Datasheet — HoAsSe4
ML-estimated melting point ........ 1218 K
Datasheet — tetragonal ErCr2B2 (I4/mmm)
ML-estimated melting point ........ 3077 K